Surrogate-model predictions

When Nb on Zr's site next to interstitial N in monoclinic ZrO2 is calculated with surrogate HSE06, the energy lowering upon pairing, Nb_Zr(+1) + N_i(+2) → Nb_Zr–N_i(+3) is -0.24 eV.
When the Al_Ga-Na_i pair in wurtzite GaN (P63mc) is calculated with estimated HSE06, the binding energy for Al_Ga(0) + Na_i(+1) → Al_Ga–Na_i(+1) is 0 eV.
We ran estimated r2SCAN on Co in interstitial configuration, q = 0 in SiC (4H) and found that its rate-limiting migration barrier is 1.53 eV.
We ran ML-HSE06 on the first-neighbour pair formed by one Cu atom in an interstitial position and As on the Si sublattice in silicon and found that its binding energy (positive if they attract) (As_Si(+1) + Cu_i(0) + e⁻ → As_Si–Cu_i(0)) is 0.43 eV.